Estimated by a model fitted to DFT

ML-predicted r²SCAN+rVV10 run on Fm-3m Cu(111) on Pm-3m TbHg(111) finished: work of separation = 2.4 J/m²
ML-predicted r²SCAN+rVV10 run on AlPO4(0001) [P3121]/PdF4(100) [Fdd2] finished: work of separation = 1.2 J/m²
ML-predicted r²SCAN+rVV10 run on LaInO3(110) [Pnma]/SnWO4(010) [Pnna] finished: work of separation = 1.1 J/m²
ML-predicted r²SCAN+rVV10 run on Fe2B(001) [I4/mcm]/Pd(111) [Fm-3m] finished: work of separation = 4.5 J/m²
ML-predicted r²SCAN+rVV10 run on BaCu2O2(001) [I41/amd]/SrZrO3(100) [Pm-3m] finished: work of separation = 2.4 J/m²
ML-predicted r²SCAN+rVV10 run on LaSe(100) [Fm-3m]/Y2C(0001) [R-3m] finished: work of separation = 1.2 J/m²
ML-predicted r²SCAN+rVV10 run on ZrIr3(100) [Pm-3m]/InAs(100) [F-43m] (remark: this method failed a lab check: work of separation) finished: work of separation = 3.3 J/m²
ML-predicted r²SCAN+rVV10 run on Cu3Au(111) on Ta2O5(111) (B-type pentoxide structure) (remark: this method failed a lab check: a work of adhesion's change between two substrates) finished: work of separation = 0.9 J/m²
ML-predicted r²SCAN+rVV10 run on Fe2B(001) [I4/mcm]/Bi2Ru2O7(100) [Fd-3m] finished: work of separation = 2.4 J/m²
ML-predicted r²SCAN+rVV10 run on Cmc21 Cs2Se3(010) on Fd-3m ZnAl2O4(100) finished: work of separation = 0.9 J/m²
ML-predicted r²SCAN+rVV10 run on R-3m Cs2O(0001) on R-3 NaBiO3(0001) finished: work of separation = 0.8 J/m²
ML-predicted r²SCAN+rVV10 run on Fm-3m NdTe(100) on Pnma NiSi(001) finished: work of separation = 1.7 J/m²
ML-predicted r²SCAN+rVV10 run on Nb(110) on Si2N2O(010) (sinoite structure) (remark: this method failed its lab check) finished: work of separation = 2.8 J/m²
ML-predicted r²SCAN+rVV10 run on Ca(100) [Fm-3m]/CdCN2(01-12) [R-3m] (remark: this method failed a lab check: work of separation) finished: work of separation = 1.5 J/m²
ML-predicted r²SCAN+rVV10 run on HfGe2(021) [Cmcm]/TaIr3(110) [Pm-3m] finished: work of separation = 4.1 J/m²
ML-predicted r²SCAN+rVV10 run on PdSb2(110) [Pa-3]/In2Si2O7(110) [C2/m] (remark: this method failed a lab check: work of separation) finished: work of separation = 0.9 J/m²
ML-predicted r²SCAN+rVV10 run on Im-3m V(100) on I-42m Ag2ZnSnS4(001) (remark: this method failed a lab check: work of separation) finished: work of separation = 3.7 J/m²
ML-predicted r²SCAN+rVV10 run on Ca(111)/MoB2(01−12) (remark: this method has passed no lab check, and failed one on pairs that react) finished: work of separation = 2.4 J/m²
ML-predicted r²SCAN+rVV10 run on NiTe2(0001) [P-3m1]/Ca2AsI(0001) [R-3m] (remark: this method failed a lab check: work of separation) finished: work of separation = 0.2 J/m²
ML-predicted r²SCAN+rVV10 run on Pb(111) on Y2Si2O7(110) (thortveitite structure) (remark: this method failed a lab check: a work of adhesion's change between two substrates) finished: work of separation = 0.5 J/m²
ML-predicted r²SCAN+rVV10 run on Ti6O(0001) [P-31c]/YZn(111) [Pm-3m] finished: work of separation = 3.2 J/m²
ML-predicted r²SCAN+rVV10 run on CoSi2(110) [Fm-3m]/Ho2O3(110) [Ia-3] (remark: this method failed a lab check: work of separation) finished: work of separation = 1.7 J/m²
ML-predicted r²SCAN+rVV10 run on Mo2N(001) [I41/amd]/CaTi2O4(010) [Cmcm] finished: work of separation = 2.3 J/m²
ML-predicted r²SCAN+rVV10 run on NbO(100) [Pm-3m]/CsAu(100) [Pm-3m] (remark: this method failed a lab check: work of separation) finished: work of separation = 1.4 J/m²